Neural-network predictions (not simulated directly).

KNbO3/Ba0.5Pb0.5SnO3 on SrTiO3(001)
functional: an ML model of a dielectric-dependent hybrid + SOC
remark: this method failed a lab check
valence band offset (KNbO3 relative to Ba0.5Pb0.5SnO3): -0.28 eV

BaTe (100) [Fm-3m] with a SnSe2 (0001) [P-3m1] overlayer
functional: ML-r2SCAN+rVV10 with HSE06 band edges
valence band offset (SnSe2 relative to BaTe): -0.98 eV

iron zirconium oxide FeZr2O5 in Cmcm, at 300 K
functional: ML-r2SCAN+U
phonon thermal conductivity of the isotopically pure crystal: 6.6 W/m·K

BrCeO3Ti in C2/m, Br–Ce antisite pair, charge: 0
functional: ML-r2SCAN+U
site-exchange energy for two neighboring atoms: 4.95 eV

(10-1)-oriented C2H6ClN3OS surface in P21/c
functional: an ML model of the study of adsorption in HSE06 (starting from r2SCAN's structures)
HSE06 adsorption energy of O: 2.75 eV

interface of InAsP (P content 62.5%) with In0.25Al0.75As0.6875Sb0.3125 on a (001) In0.375Al0.625As substrate
functional: ML-HSE06 + SOC
remark: this method failed a lab check
valence band offset (InAs0.375P0.625 relative to In0.25Al0.75As0.6875Sb0.3125): -0.24 eV

Ge22Si10Se41S27 glass (at.%)
functional: ML-r2SCAN
remark: a learned potential made the glass
static dielectric constant: 6.63

yttrium nickel arsenide Y2Ni2As in Immm, (100) surface
functional: ML-RPBE
ΔE_C (RPBE): 1.99 eV

calcium lead sulfide Ca3PbS4 in R-3m
functional: ML-r2SCAN
ion-clamped dielectric constant: 5.81

As2Rb4S5 in Cc
functional: ML-HSE06
ion-clamped dielectric constant: 3.56

yttrium hafnium nitride Y2Hf2N3 in Cm
functional: ML-r2SCAN
shear elastic modulus: 114 GPa

film of Sr (001) on wolframite-type ZnWO4 (010)
functional: ML-r2SCAN+rVV10 with HSE06 band edges
n-type Schottky barrier: 0.28 eV

film of Cu3Au (111) on bixbyite-type Sc2O3 (110)
functional: ML-r2SCAN+rVV10
remark: this method failed a lab check
separation work: 1.02 J/m^2

interface of AlAsSb (Sb content 31.25%) with SiGe (Ge content 9.375%) on a (110) Si substrate
functional: ML-HSE06 + SOC
remark: this method failed a lab check
conduction band offset (Si0.90625Ge0.09375 relative to AlAs0.6875Sb0.3125): 0.30 eV

interface of NaNbO3 with SrZr0.25Ti0.75O3 on a (001) Ca0.5Pb0.5Zr0.5Ge0.5O3 substrate
functional: an ML model of a dielectric-dependent hybrid + SOC
remark: this method failed a lab check
valence band offset (NaNbO3 relative to SrZr0.25Ti0.75O3): 0.04 eV

calcium manganese zirconium oxide CaMn2ZrO6 in R3
functional: ML-r2SCAN+U
me*: 1.72 m_0